ML estimates for materials that may not exist:

| Compound | Theory | Remark | Hole barrier from the film into the substrate [eV] |
|---|---|---|---|
| K2Te(110) on a Bi2MgO6(100) substrate | ML-r2SCAN+rVV10 with HSE06 band edges | - | 1.1 |
| BeTe(111)A on a BAsO4(100) substrate | ML-r2SCAN+rVV10 with HSE06 band edges | - | 5.3 |
| Ima2 Ba2In2O5(100) on Fd-3m ZnAl2O4(110) | ML-r2SCAN+rVV10 with HSE06 band edges | - | 2.0 |
| F-43m GaP(110) on I-42m Cu2ZnGeSe4(001) | ML-r2SCAN+rVV10 with HSE06 band edges | - | -0.8 |
| CaZnF4(001) on a RbLaO2(10-14) substrate | ML-r2SCAN+rVV10 with HSE06 band edges | - | -3.8 |
| R-3m NaErS2(10-11) on R-3m RbSmS2(0001) | ML-r2SCAN+rVV10 with HSE06 band edges | 4f levels left out | -1.5 |
| I4/mmm Ba2ZnN2(110) on P4mm BaGeO3(210) | ML-r2SCAN+rVV10 with HSE06 band edges | - | 2.0 |
| AgScO2(01-12) on a TiO2(112) (I4_1/amd) substrate | ML-r2SCAN+rVV10 with HSE06 band edges | - | 1.3 |
| F-43m ZnSe(100) on Cm ScAl3N4(010) [wurtzite (11-20)], fit 2 | ML-r2SCAN+rVV10 with HSE06 band edges | - | 0.9 |
| PbS(100) on an InSe(0001) (P-6m2) substrate | ML-r2SCAN+rVV10 with HSE06 band edges | - | 1.2 |
| MgAl2Se4(0001) on a cubic perovskite NaMgF3(100) substrate | ML-r2SCAN+rVV10 with HSE06 band edges | - | 3.8 |
| R-3m RbLuSe2(10-14) on P42/nmc ZrO2(100), fit 2 | ML-r2SCAN+rVV10 with HSE06 band edges | - | 2.8 |
| rhombohedral LaAlO3(10-11) on a SnO2(100) substrate | ML-r2SCAN+rVV10 with HSE06 band edges | - | 0.3 |
| MgTe2(110) on a SiO2(100) (P4_12_12) substrate | ML-r2SCAN+rVV10 with HSE06 band edges | - | 3.8 |
| P21/m TiS3(10-1) on Fm-3m CsF(100) | ML-r2SCAN+rVV10 with HSE06 band edges | - | 2.0 |
| Pb3O4(100) on an AlInAs2(100) [zincblende (110)] substrate | ML-r2SCAN+rVV10 with HSE06 band edges | - | -0.9 |
| Pnma CuSbS2(001) on P4/n SrBr2(100) | ML-r2SCAN+rVV10 with HSE06 band edges | - | 1.7 |
| Immm LiC(112) on Cmcm InVO4(010) | ML-r2SCAN+rVV10 with HSE06 band edges | - | 1.3 |
| IrAs3(100) on a SnO2(110) substrate, coincidence cell 3 | ML-r2SCAN+rVV10 with HSE06 band edges | - | 3.5 |
| CaO(100) on a Li2AgSb(100) substrate | ML-r2SCAN+rVV10 with HSE06 band edges | - | -3.9 |
| AlP(110) on a Cu2HgSiS4(110) substrate | ML-r2SCAN+rVV10 with HSE06 band edges | - | -0.2 |
| InGaP2(100) [zincblende (110)] on a trigonal Si3N4(10-10) substrate | ML-r2SCAN+rVV10 with HSE06 band edges | - | 1.3 |
| zinc-blende BN(110) on a ZnP2(001) substrate | ML-r2SCAN+rVV10 with HSE06 band edges | - | -2.3 |
| BiTaO4(010) on an AlGaN2(100) [wurtzite (11-20)] substrate, coincidence cell 3 | ML-r2SCAN+rVV10 with HSE06 band edges | - | -1.7 |